1. Ag3Sb/AlAs (001) metal-semiconductor junction: ML-r2SCAN with HSE06 band edges (remark: this method failed a lab check) p-type barrier height 0.9 eV
2. YGaTe2 in C2/m: ML-r2SCAN+rVV10 shifted to the HSE06 gap refractive index along the c axis at 589 nm 4.2